# Output of a DFT surrogate (not calculations)

Q: What does ML-r2SCAN+D3 give for amorphous As38Ga4S58 (remark: a learned potential made the glass)?
A: The formation energy is -0.11 eV/atom.

Q: What does ML-r2SCAN meta-GGA give for amorphous Ga2O3–La2O3 (93 mol% Ga2O3, 7 mol% La2O3) (remark: a learned potential made the glass)?
A: The formation energy is -2.35 eV/atom.

Task: estimate the ML-r2SCAN meta-GGA result for amorphous Y76Si24 oxide (remark: a learned potential made the glass).
Answer: formation energy -3.47 eV/atom

Q: What does ML-r2SCAN meta-GGA give for amorphous Si0.57Al0.43O0.99N0.53 (remark: a learned potential made the glass)?
A: The formation energy is -2.27 eV/atom.

Task: estimate the ML-r2SCAN+D3 result for amorphous Mg22Ge15Te30Se33 (at.%) (remark: a learned potential made the glass).
Answer: formation energy -0.45 eV/atom

Q: What does ML-r2SCAN meta-GGA give for amorphous Si0.59Mg0.41O0.79N0.53 (remark: a learned potential made the glass)?
A: The formation energy is -2.14 eV/atom.

Q: What does ML-r2SCAN meta-GGA give for amorphous Al50Si39Ti11 oxynitride with 32% N (remark: a learned potential made the glass)?
A: The formation energy is -2.38 eV/atom.

Q: What does ML-r2SCAN+D3 give for amorphous As53Te47 (at.%) (remark: a learned potential made the glass)?
A: The formation energy is 0.12 eV/atom.

Task: estimate the ML-r2SCAN meta-GGA result for amorphous Te0.62Sr0.38O1.24N0.25 (remark: a learned potential made the glass).
Answer: formation energy -1.80 eV/atom

Q: What does ML-r2SCAN meta-GGA give for amorphous (Al2O3)0.449(SiO2)0.377(MgO)0.174 (remark: a learned potential made the glass)?
A: The formation energy is -3.04 eV/atom.

Task: estimate the ML-r2SCAN+D3 result for amorphous Si29Te71 (at.%) (remark: a learned potential made the glass).
Answer: formation energy 0.02 eV/atom

Task: estimate the ML-r2SCAN+D3 result for amorphous Ti25Sb6Te50Se19 (at.%) (remark: a learned potential made the glass).
Answer: formation energy -0.40 eV/atom

Task: estimate the ML-r2SCAN meta-GGA result for amorphous S59Ta41 oxynitride with 23% N (remark: a learned potential made the glass).
Answer: formation energy -2.07 eV/atom

Q: What does ML-r2SCAN meta-GGA give for amorphous (SiO2)0.655(Y2O3)0.17(MgO)0.175 (remark: a learned potential made the glass)?
A: The formation energy is -3.19 eV/atom.

Q: What does ML-r2SCAN meta-GGA give for amorphous Si0.94Ta0.06O1.5N0.35 (remark: a learned potential made the glass)?
A: The formation energy is -2.48 eV/atom.

Task: estimate the ML-r2SCAN meta-GGA result for amorphous Si0.56La0.44O1.1N0.45 (remark: a learned potential made the glass).
Answer: formation energy -2.73 eV/atom